film of orthorhombic Si₂N₂O(110) on cubic NbRuSb(110)
functional: ML-r2SCAN+rVV10 with HSE06 band edges
valence band offset Ev(Si₂N₂O) − Ev(NbRuSb): -2.32 eV

ordered GaAs₀.₈₇₅P₀.₁₂₅ (F-43m), native phosphorus interstitial
functional: ML-HSE
remark: further charges may be stable
charge-state transition level (+1/0) referenced to the VBM: 0.42 eV

zinc zirconium oxide (ZnZrO₃) (R-3), zinc-on-zirconium antisite, in the growth that favours it most
functional: ML-r2SCAN with HSE06 band edges
remark: further charges may be stable
ΔHf (EF = E_VBM + Eg/2): 0.52 eV

gold gallium selenide (AuGaSe₂) (Pna2₁)
functional: ML-HSE
total (electronic + ionic) dielectric constant: 11.0